zinc fluoroborate(001) surface in Pnma was studied in ML-r²SCAN+U, where its IP equals 10.3 eV.